Machine-learning estimates, not calculations

[surrogate HSE06] crystalline InGaZnO4, with Ga and Zn ordered in rows, Ge on In's site next to W on Ga's site: fixed-charge binding energy (q = +3) = -0.52 eV
[ML-HSE06] A-La2O3, nearest-neighbour configuration of the Ti_La substitutional defect and a vacant La site: binding energy (positive if they attract) (Ti_La(-1) + v_La(-3) → Ti_La–v_La(-4)) = 0 eV
[estimated HSE06] α-Al2O3, Ga on Al's site next to Se on O's site: reaction energy gain for Ga_Al(0) + Se_O(+2) → Ga_Al–Se_O(+2) = 0.3 eV
[ML-estimated HSE06] α-quartz SiO2, Sc on the Si site beside Mg replacing a Si atom: binding energy of the 0 complex = 2.72 eV
[surrogate HSE06] zinc-blende ZnS [F-43m], complex of Br replacing a S atom and Si on the Zn site: binding energy (positive if they attract) (Br_S(+1) + Si_Zn(+2) → Br_S–Si_Zn(+3)) = -1.1 eV
[ML-HSE06] C [Fd-3m], Sb_C-Li_i pair: energy released by the reaction Sb_C(+1) + Li_i(0) → Sb_C–Li_i(+1) = 1.21 eV
[estimated HSE06] monoclinic ZrO2, complex of the Ba-on-Zr substitution and a single Sn atom replacing Zr at nearest-neighbour separation: pair binding energy for a Fermi level at mid-gap = 0.38 eV
[ML-estimated HSE06] 2H-WSe2 [P63/mmc], Hf_W substitutional defect with the V_W defect as its nearest neighbour: binding energy of the neutral pair = 1.15 eV